Values estimated by a neural network for possibly hypothetical materials:

ML-r2SCAN+U run on Sr3ZnCoO6 (R-3c, no. 167), at 300 K finished: lattice thermal conductivity κ_pure of isotopically pure material = 4 W/mK
ML-r2SCAN+U run on Ag2FeBO4 (P-3m1), at 300 K finished: lattice thermal conductivity κ_pure of isotopically pure material = 14 W/mK
ML-r2SCAN+U run on NiInTeO6 (P42nm), at 300 K finished: lattice thermal conductivity κ_pure of isotopically pure material = 9 W/mK
ML-r²SCAN run on Ti2Al5B5O18 (R-3), at 300 K finished: lattice thermal conductivity κ_pure of isotopically pure material = 18 W/mK
ML-r²SCAN run on Li2SnO3 (lithium stannate) (P3_112, no. 151), at 300 K finished: lattice thermal conductivity κ_pure of isotopically pure material = 4 W/mK
ML-r²SCAN run on Ca3InCNCl2 (P2_12_12, no. 18), at 300 K finished: lattice thermal conductivity κ_pure of isotopically pure material = 2.1 W/mK
ML-r²SCAN run on Ca2ReO4(AsO4) (I-4, no. 82), temperature: 300 finished: κL (avg., isotopically pure, 300 K, r2SCAN-BTE) = 2.0 W/mK
ML-r2SCAN+rVV10 run on YAlSe3 (Cmc2_1, no. 36), at 300 K finished: lattice thermal conductivity κ_pure of isotopically pure material = 4 W/mK
ML-r2SCAN+U run on InBi(PO4)2 (C2/m, no. 12), at 300 K finished: lattice thermal conductivity κ_pure of isotopically pure material = 3.0 W/mK
ML-r2SCAN+rVV10 run on BeSiAs2 (P-4m2, no. 115) finished: κL (avg., isotopically pure, 300 K, r2SCAN-BTE) = 163 W/mK
ML-r²SCAN run on LaOBr (P4/nmm), at 300 K finished: lattice thermal conductivity κ_pure of isotopically pure material = 5 W/mK
ML-r²SCAN run on SnGe2Si (I-42d, no. 122), at 300 K finished: lattice thermal conductivity κ_pure of isotopically pure material = 34 W/mK
ML-r²SCAN run on Mg2Al5In3Cu2S16 (P-1) finished: κL (avg., isotopically pure, 300 K, r2SCAN-BTE) = 2.6 W/mK
ML-r²SCAN run on K2ThTeO6 (Fm-3m, no. 225), at 300 K finished: lattice thermal conductivity κ_pure of isotopically pure material = 6 W/mK
ML-r2SCAN+U run on Bi2MnTiO6 (R3, no. 146), at 300 K finished: lattice thermal conductivity κ_pure of isotopically pure material = 2.3 W/mK
ML-r²SCAN run on Ba2CdWO6 (P2_1/m, no. 11), at 300 K finished: lattice thermal conductivity κ_pure of isotopically pure material = 1.8 W/mK
ML-r²SCAN run on AgZnAsS3 (C2/c), temperature: 300 finished: κL (avg., isotopically pure, 300 K, r2SCAN-BTE) = 0.9 W/mK
ML-r²SCAN run on CaBe2As2 (P-3m1, no. 164) finished: κL (avg., isotopically pure, 300 K, r2SCAN-BTE) = 25 W/mK
ML-r²SCAN run on YGaO3 (R-3c, no. 167), at 300 K finished: lattice thermal conductivity κ_pure of isotopically pure material = 2.8 W/mK
ML-r²SCAN run on Na4Ag2AsP (P4_2, no. 77) finished: κL (avg., isotopically pure, 300 K, r2SCAN-BTE) = 1.0 W/mK
ML-r²SCAN run on CdNb2Se6 (C222_1, no. 20), at 300 K finished: lattice thermal conductivity κ_pure of isotopically pure material = 2.6 W/mK
ML-r2SCAN+rVV10 run on RbCrTe2 (R3m), at 300 K finished: lattice thermal conductivity κ_pure of isotopically pure material = 3 W/mK
ML-r²SCAN run on KGaF6 (P-1, no. 2), at 300 K finished: lattice thermal conductivity κ_pure of isotopically pure material = 1.3 W/mK
ML-r²SCAN run on BaGaSn4N7 (P63mc) finished: κL (avg., isotopically pure, 300 K, r2SCAN-BTE) = 9 W/mK